# Surrogate-model predictions for possibly hypothetical materials (not first-principles results)

| formula | space group | functional | predicted band gap [eV] |
|---|---|---|---|
| SiPOF5 | No. 5 | ML-HSE06 hybrid DFT | 7.20 |